Estimated by a model fitted to DFT

bixbyite In2O3, As replacing an O atom paired with a Cl_i interstitial by estimated HSE06 → energy lowering upon pairing, As_O(+5) + Cl_i(+1) → As_O–Cl_i(+6) -1.18 eV
α-GaN, Be replacing a Ga atom paired with a Ga interstitial by surrogate HSE06 (remark: shallow levels aren't counted) → (+2/0) level measured from the valence band maximum 2.94 eV